# Approximate values from a learned model (not simulated directly)

## Al2SiSe in I-42d, (001) surface, from the bulk band edges
ML-HSE06 results
ionization potential: 5.76 eV

## LiB5O7(OH)2 in P2_1/c
ML-r²SCAN results
hole mass: 13.7 m_e

## AlRhIrPt in Pmmm
ML-r²SCAN results
shear modulus: 132 GPa

## amorphous Hf92Zn8 oxide
ML-r2SCAN+rVV10 results
remark: a learned potential made the glass
Young's modulus: 148 GPa

## CoRhGa2 in Fm-3m
ML-r²SCAN results
plasma frequency: 4.67 eV

## CuGa2/AlSb(001) metal-semiconductor junction
ML-r2SCAN with HSE06 band edges results
remark: this method failed a lab check
electron barrier: 1.01 eV

## BeHCl in C2/m
ML-r2SCAN+rVV10 results
shear modulus: 11.3 GPa

## junction between β-Ga0.5Al1.5O3 and β-Al0.25In0.25Ga1.5O3 on a (010) β-Al0.25Ga1.75O3 substrate
an ML model of a dielectric-dependent hybrid with spin–orbit coupling results
remark: this method failed a lab check
hole barrier from the first layer into the second: -0.15 eV

## CuAu(101) on Si-ended Ti3SiC2(0001) (312 MAX structure)
ML-r2SCAN+rVV10 results
remark: this method failed a lab check
work of separation: 2.83 J/m²

## ZrSi2W2O12 in P2_1
ML-r²SCAN results
electronic permittivity: 3.56

## P21/c HfO2(11-1) on P3121 Te(10-10)
ML-r2SCAN+rVV10 with HSE06 band edges results
valence offset (film less substrate): -2.92 eV

## GdBiO3 in Pnma
ML-HSE06 results
static permittivity: 29.3

## Fr2K8EuI12 in Immm
ML-r2SCAN+rVV10 results
mean electron mass: 0.44 electron masses

## Zr2SePt4Sb4 in I-42m
ML-HSE06 results
electronic permittivity: 16.2

## Cs2SrEuTe2 in P-4m2
ML-r2SCAN+rVV10 results
mean electron mass: 0.50 electron masses

## Y2ScIr2 in P4/mbm, (201) surface
ML-r²SCAN results
surface energy: 1.28 J/m²